These calculated values have been blurred a little, so none is exact.

Result for the interface of Ga0.0625Al0.9375As with Ge0.9375Si0.0625 on a (110) Si0.0625Ge0.9375 substrate (remark: this method failed a lab check: barrier for electrons), approximate HSE06 + SOC level, conduction band offset of Si0.0625Ge0.9375 with respect to Al0.9375Ga0.0625As: about -0.15 eV.
Within approximate HSE06 + SOC, the conduction band offset of In0.875Ga0.125P with respect to In0.9375Al0.0625As0.5P0.5 for the interface of In0.9375Al0.0625As0.5P0.5 with Ga0.125In0.875P on a (001) InP substrate comes to -0.06 eV.
For a system consisting of the interface of GaSb with Al0.25Ga0.75As0.3125Sb0.6875 on a (001) GaSb substrate, the approximate HSE06 + SOC conduction band offset of Al0.25Ga0.75As0.3125Sb0.6875 with respect to GaSb is about -0.1 eV.
The approximate HSE06 + SOC value of the conduction band offset of Si with respect to Ge for the interface of Ge with Si on a (001) Si0.59375Ge0.40625 substrate is about -0.55 eV.
For a system consisting of the interface of CaHfO3 with LaScO3 on a (001) CaHfO3 substrate (remark: this method failed a lab check: barrier for electrons), the approximate dielectric-dependent hybrid + SOC conduction band offset of LaScO3 with respect to CaHfO3 is -0.06 eV.
For the interface of Al0.875In0.125P with GaAs on a (001) GaAs substrate, we find the approximate HSE06 + SOC conduction band offset of GaAs with respect to In0.125Al0.875P to be about 0.05 eV.
The conduction band offset of YInO3 with respect to Ba0.5Sr0.5TiO3 obtained with approximate dielectric-dependent hybrid + SOC for the interface of Sr0.5Ba0.5TiO3 with YInO3 on a (001) Ba0.5Sr0.5TiO3 substrate (remark: this method failed a lab check: barrier for electrons) is 1.22 eV.
This section concerns the interface of AlP0.5As0.5 with Ga0.6875Al0.3125P on a (001) GaP substrate, whose conduction band offset of Al0.3125Ga0.6875P with respect to AlAs0.5P0.5 in approximate HSE06 + SOC is about 0.39 eV.
For reference, the approximate HSE06 + SOC conduction band offset of AlAs0.3125Sb0.6875 with respect to AlSb for the interface of AlSb with AlSb0.6875As0.3125 on a (110) InAs substrate is about -0.2 eV.
For the interface of Al0.875In0.125As with Al0.0625In0.9375As on a (001) InP substrate, the approximate HSE06 + SOC conduction band offset of In0.9375Al0.0625As with respect to In0.125Al0.875As is -0.70 eV.
